{"compound": "AgScTe2", "space_group": "P-3m1", "system": "V_Ag×, under silver-rich conditions", "method": "ML-r2SCAN+rVV10", "E_form [eV]": -0.18}
{"compound": "Fe2Ni2Ga", "space_group": "C2/m", "method": "ML-r²SCAN", "plasma energy ħω_p [eV]": 5.81}
{"compound": "1L-SnS supported on Ni (111)", "method": "ML-r2SCAN+rVV10 with HSE06 band edges", "remark": "this method failed a lab check", "Schottky barrier height for electrons [eV]": 0.77}
{"compound": "La3Sb2S", "space_group": "Fddd", "method": "ML-r2SCAN+rVV10", "elastic shear modulus [GPa]": 36.9}